# Surrogate-model predictions for materials that may not exist (not simulated directly)

Within ML-r2SCAN+U shifted to the HSE06 gap, monoclinic Ca<sub>2</sub>Co<sub>3</sub>F<sub>10</sub> (space group C2/m) is found to have a Abbe number of 77.

Within ML-r2SCAN+rVV10, Cu(001) on an Al-terminated 211 MAX-type Ti<sub>2</sub>AlC(0001) substrate (remark: this method failed a lab check) is found to have a contact angle of 47 degrees.